ML estimates

With ML-r2SCAN+rVV10, we obtain for amorphous Ta49Al27Bi24 oxide (remark: a learned potential made the glass) a formation energy of -2.75 eV/atom. With ML-r2SCAN+rVV10, we obtain for amorphous Ga0.28Te0.08Se0.64 (remark: a learned potential made the glass) a formation energy of -0.37 eV/atom. With ML-r2SCAN+rVV10, we obtain for amorphous Li0.12Sb0.16Te0.2Se0.52 (remark: a learned potential made the glass) a formation energy of -0.17 eV/atom. Calculations on amorphous Hf0.71Nb0.21Si0.08O2.105 with ML-r2SCAN+rVV10 (remark: a learned potential made the glass) yield a formation energy of -3.47 eV/atom. Calculations on amorphous Ti0.47Ge0.42Te0.07Nb0.04O2.02 with ML-r2SCAN+rVV10 (remark: a learned potential made the glass) yield a formation energy of -2.45 eV/atom. With ML-r2SCAN+rVV10, we obtain for amorphous H66Ni21O6Si7 at 2.218 g/cm³ (remark: a learned potential made the glass) a formation energy of -0.08 eV/atom. Calculations on amorphous Zr66Si28Al6 oxide with ML-r2SCAN+rVV10 (remark: a learned potential made the glass) yield a formation energy of -3.42 eV/atom. Calculations on amorphous Si0.15Se0.2S0.65 with ML-r2SCAN+rVV10 (remark: a learned potential made the glass) yield a formation energy of -0.20 eV/atom. With ML-r2SCAN, we obtain for a-Zr–Cr–P (36 at.% Zr, 14 at.% Cr and 50 at.% P) (remark: a learned potential made the glass) a formation energy of -0.86 eV/atom. With ML-r2SCAN+rVV10, we obtain for amorphous Al0.62Si0.31Hf0.07O1.69 (remark: a learned potential made the glass) a formation energy of -3.15 eV/atom. With ML-r2SCAN+rVV10, we obtain for amorphous C-H (3 at.% H, balance C, 2.359 g/cc) (remark: a learned potential made the glass) a formation energy of 0.57 eV/atom. Calculations on amorphous Ge34In30Te23Se13 with ML-r2SCAN+rVV10 (remark: a learned potential made the glass) yield a formation energy of -0.12 eV/atom. Calculations on amorphous Co0.89W0.03B0.08 with ML-r2SCAN (remark: a learned potential made the glass) yield a formation energy of 0.12 eV/atom. With ML-r2SCAN, we obtain for amorphous Co0.63Fe0.16Ta0.12Y0.09 (remark: a learned potential made the glass) a formation energy of 0.05 eV/atom. Calculations on amorphous Sc0.53Al0.47O1.5 with ML-r2SCAN+rVV10 (remark: a learned potential made the glass) yield a formation energy of -3.53 eV/atom. Calculations on amorphous Zr58Ti42 oxynitride with 38% N with ML-r2SCAN+rVV10 (remark: a learned potential made the glass) yield a formation energy of -2.77 eV/atom.